Machine-learning estimates, not calculations

surrogate HSE06 predicts that Ta(i) diffusion in ZnSe (2+ charge state) has a migration barrier of 1.29 eV.
estimated HSE06 gives the (Cr(i) + Ti(Hf)) complex in monoclinic HfZrO4 (#7) (chemically ordered alloy) (remark: shallow levels aren't counted) a (3+/4+) level's depth below the conduction band minimum of 4.14 eV.
ML-HSE06 gives the (V(Zr) + Y(Zr)) complex in monoclinic ZrO2 (#14) an association energy (isolated defects minus complex) for Y(Zr)′ + V(Zr)′′′′ → (Y(Zr)–V(Zr))′′′′′ of -0.5 eV.
ML-HSE06 gives the (Re(Ga) + Li(Ga)) complex in beta-Ga2O3 (remark: shallow levels aren't counted) a (0/+) level relative to the valence band maximum of 2.03 eV.
ML-estimated HSE06 gives the (Mn(i) + H(i)) complex in Si (remark: shallow levels aren't counted) a (0/+) level relative to the valence band maximum of 0.67 eV.
estimated r2SCAN predicts that Pd migration by the interstitial mechanism in Al2O3 (R-3c) (corundum, charge +1) has a migration barrier of 1.95 eV.
surrogate HSE06 gives the (Zn(Sc) + N(O)) complex in bixbyite Sc2O3 an association energy (isolated defects minus complex) for Fermi energy at mid-gap of -0.1 eV.
ML-predicted HSE06 gives the (V(Hf) + Al(Hf)) complex in monoclinic HfO2 an association energy (isolated defects minus complex) for Fermi energy at the conduction band edge of -0.01 eV.
estimated HSE06 predicts that F on C's site next to F on C's site in 4H-SiC (P63mc) has an association energy (isolated defects minus complex) for F(C)^{×} + F(C)^{×} → (F(C)–F(C))^{×} of 2.36 eV.
ML-predicted r2SCAN predicts that carbon-vacancy-assisted migration of carbon-site nickel in rock-salt TiC (#225) has a migration barrier of 4.22 eV.
ML-predicted r2SCAN gives B migration by the interstitial mechanism in CaF2 (Fm-3m) (fluorite-type, charge +1) a migration barrier of 0.96 eV.
ML-predicted HSE06 gives the (Cl(N) + Be(Al)) complex in AlN an association energy (isolated defects minus complex) for neutral pair from neutral constituents of 5.47 eV.